Machine-learning estimates for real and hypothetical materials (not first-principles results).

Q: What does ML-r2SCAN meta-GGA give for tetragonal BaCu2O2 in I4_1/amd, No. 141?
A: The electronic contribution to the dielectric constant is 5.47.